Compound, Symmetry, Theory, Shear modulus [GPa]
IrCo6Mo, P4/mmm, ML-DFT-r2SCAN, 99